Learned estimates of DFT results.

ML-r2SCAN+rVV10 run on P63/mmc Zr2InN(0001) on P63/mmc InSe(0001) (remark: this method failed a lab check) finished: work of separation = 2.32 J/m²
ML-r2SCAN+rVV10 run on Im-3m Li(110) on Pmc21 AlInN2(110) [wurtzite (10-10)] (remark: this method failed a lab check) finished: work of separation = 2.25 J/m²
ML-r2SCAN+rVV10 run on P63/mmc Ti(0001) on P63/mmc Ti(10-11) (remark: this method failed a lab check) finished: work of separation = 4.50 J/m²
ML-r2SCAN+rVV10 run on P63mc AlN(11-20) on Fm-3m Na2Te(111) (remark: this method failed a lab check) finished: work of separation = 0.51 J/m²